According to ML-DFT (r2SCAN), amorphous S89B11 oxynitride with 48% N (remark: a learned potential made the glass) has a DC dielectric constant of 6.82.

At the ML-DFT (r2SCAN) level, amorphous C29H41Si13N17 at 2.168 g/cm³ (remark: a learned potential made the glass) shows a DC dielectric constant of 5.98.

At the ML-DFT (r2SCAN) level, Al2O3-SiO2-K2O glass (molar ratio 31.7:62.1:6.2) (remark: a learned potential made the glass) shows a DC dielectric constant of 5.72.

At the ML-DFT (r2SCAN) level, In2O3-GeO2-ZnO-SiO2 glass (molar ratio 31.6:31.6:21.1:15.8) (remark: a learned potential made the glass) shows a DC dielectric constant of 12.1.

At the ML-DFT (r2SCAN) level, Si54C31O15 glass (2.305 g/cc) (remark: a learned potential made the glass) shows a DC dielectric constant of 11.2.

According to ML-DFT (r2SCAN), amorphous Al58Hf42 oxynitride with 39% N (remark: a learned potential made the glass) has a DC dielectric constant of 15.1.

At the ML-DFT (r2SCAN) level, ZrO2-ZnO-WO3-Ga2O3 glass (molar ratio 36:32.8:25.4:5.8) (remark: a learned potential made the glass) shows a DC dielectric constant of 16.0.

According to ML-DFT (r2SCAN), Hf0.74Sr0.26O1.08N0.44 glass (remark: a learned potential made the glass) has a DC dielectric constant of 18.5.

At the ML-DFT (r2SCAN) level, Se52As37S11 glass (remark: a learned potential made the glass) shows a DC dielectric constant of 10.7.

According to ML-DFT (r2SCAN), amorphous Ca43Ge42W15 oxide (remark: a learned potential made the glass) has a DC dielectric constant of 10.6.

According to ML-DFT (r2SCAN), Al2O3-P2O5-GeO2-SiO2 glass (molar ratio 64.9:10.5:17.5:7) (remark: a learned potential made the glass) has a DC dielectric constant of 7.5.

According to ML-DFT (r2SCAN), Te40Li25Se22Ag13 glass (remark: a learned potential made the glass) has a DC dielectric constant of 23.9.

At the ML-DFT (r2SCAN) level, Te53Ge29Ag18 glass (remark: a learned potential made the glass) shows a DC dielectric constant of 30.1.

At the ML-DFT (r2SCAN) level, Si48C42O10 glass (2.358 g/cc) (remark: a learned potential made the glass) shows a DC dielectric constant of 10.4.

At the ML-DFT (r2SCAN) level, amorphous Y86Al14 oxide (remark: a learned potential made the glass) shows a DC dielectric constant of 17.2.

At the ML-DFT (r2SCAN) level, amorphous Sn52S34Si14 oxide (remark: a learned potential made the glass) shows a DC dielectric constant of 9.0.

According to ML-DFT (r2SCAN), amorphous Sn70In19Ga11 oxide (remark: a learned potential made the glass) has a DC dielectric constant of 14.7.

According to ML-DFT (r2SCAN), amorphous Hf81Nb19 oxide (remark: a learned potential made the glass) has a DC dielectric constant of 20.1.

At the ML-DFT (r2SCAN) level, ZnO-GeO2-WO3-SiO2 glass (molar ratio 63:16:14:7) (remark: a learned potential made the glass) shows a DC dielectric constant of 11.4.

At the ML-DFT (r2SCAN) level, B0.63Si0.37O1.03N0.44 glass (remark: a learned potential made the glass) shows a DC dielectric constant of 4.22.

According to ML-DFT (r2SCAN), Y2O3-BaO-Ta2O5 glass (molar ratio 36.2:55.1:8.7) (remark: a learned potential made the glass) has a DC dielectric constant of 17.0.

At the ML-DFT (r2SCAN) level, La2O3-SrO-ZrO2-TiO2 glass (molar ratio 31.6:28.9:25:14.5) (remark: a learned potential made the glass) shows a DC dielectric constant of 21.8.

According to ML-DFT (r2SCAN), amorphous Lu53Hf47 oxide (remark: a learned potential made the glass) has a DC dielectric constant of 16.9.

According to ML-DFT (r2SCAN), amorphous Hf73La21Sr6 oxide (remark: a learned potential made the glass) has a DC dielectric constant of 19.8.